Machine-learning estimates for materials that may not exist (not calculations)

Ni3Se4 (nickel selenide) in R-3m, #166, (10-17) surface plane
functional: ML-r2SCAN
surface energy: 0.49 J/m²

Rh in P6_3/mmc, #194, dilute Mn solute
functional: ML-r2SCAN
heat of solution from its element: -0.85 eV

interface of GaSb0.5As0.5 with Al0.5625Ga0.4375As0.25Sb0.75 (substrate: Al0.4375Ga0.5625As(001))
functional: ML-HSE06 with spin–orbit coupling
remark: this method failed a lab check
electron barrier from the first layer into the second: -0.06 eV

P4S6 in P2_1/m, #11, P_S, in the growth regime where the defect forms most readily
functional: ML-r2SCAN+rVV10 with HSE06 band edges
remark: further charges may be stable
formation energy with Fermi level in mid gap: 1.43 eV

As(0001)/1L-WS2 contact
functional: ML-r2SCAN+rVV10 with HSE06 band edges
remark: this method failed a lab check
electron barrier: 0.55 eV

amorphous La0.44Si0.32Ta0.24O1.9
functional: an ML model of a learned potential
density: 5.62 g/cm³

K3LaC2O7 in P21/c
functional: ML-r2SCAN
hole mass: 9.1 m_e

orthorhombic perovskite-type SrHfO3(001) with a Cd(0001) overlayer
functional: ML-r2SCAN+rVV10 with HSE06 band edges
electron barrier: 2.02 eV

amorphous In77Al12Si11 oxide
functional: ML-r2SCAN
remark: a learned potential made the glass
static dielectric constant: 13.9

Si4H4Ti2N20 in P-1, #2
functional: ML-r2SCAN+rVV10
electron effective mass: 5.3 electron masses

SnTe(100)/CsO(011) interface
functional: ML-r2SCAN+rVV10
remark: this method failed a lab check
work of separation: 0.32 J/m²

Ti3VS4 (titanium vanadium sulfide) in P-6m2, #187, (0001) surface plane
functional: ML-r2SCAN
adsorption energy of Cl by r2SCAN: -2.63 eV

Nb3CaTe6 (niobium calcium telluride) in Pnma, #62
functional: ML-r2SCAN+D4
shear modulus: 26.9 GPa

VSi2 on ZnO(0001)
functional: ML-r2SCAN with HSE06 band edges
remark: this method failed a lab check
electron barrier: -0.68 eV

Sn3Ge5Zr2O20 in Cmm2, #35, (001) surface plane
functional: ML-r2SCAN
surface energy: 1.26 J/m²

V2O5 (vanadium oxide) in C2/m, #12, Cr_V
functional: an ML model of the study of a defect (r2SCAN+rVV10, against HSE06's band edges)
remark: further charges may be stable
defect's formation energy in mid-gap, under the growth that favours it: 0.88 eV